1. Co9 Ga2 Y1 [#141], (100) surface plane: ML-DFT-r2SCAN surface energy per unit area 2.0 J m-2
2. Ge2 Mg1 Sr3 [#14]: ML-DFT-r2SCAN (remark: without LO-TO splitting) maximum zone-center phonon frequency (no LO-TO splitting) 260 cm^-1
3. Al3 Ca3 N5 [#166]: ML-DFT-HSE06 estimated energy gap 3.1 eV
4. Cu2ZrF8 [I222]: ML-r2SCAN and HSE06 electronic part of the relative permittivity (εel) 2.4
5. Hf2Cr4Si5 [Ibam], neutral Hf vacancy, Hf-rich: ML-DFT-r2SCAN ΔEf 3.0 eV
6. Pb(100)–1L PtTe2 interface: ML-r2SCAN+rVV10 with HSE06 band edges (remark: this method failed a lab check) n-type SBH 0.7 eV
7. Na2BaPbO4 [I-42m]: ML-DFT-r2SCAN total (electronic + ionic) dielectric constant 13
8. Ru7 Si6 Y4 [#229]: ML-DFT-r2SCAN B0 161 GPa